A fitted model's guesses for real and hypothetical materials (not first-principles results).

We ran ML-HSE06+SOC on the junction between InP and Ga0.875In0.125As grown on In0.8125Ga0.1875As(110) (remark: this method failed a lab check) and found that its valence band step from In0.125Ga0.875As to InP is -0.53 eV.
When the junction between Al0.8125Ga0.1875As0.25Sb0.75 and In0.375Ga0.625As0.8125Sb0.1875 grown on In0.125Al0.875Sb(001) is calculated with ML-HSE06+SOC (remark: this method failed a lab check), the valence band step from In0.375Ga0.625As0.8125Sb0.1875 to Al0.8125Ga0.1875As0.25Sb0.75 is -0.19 eV.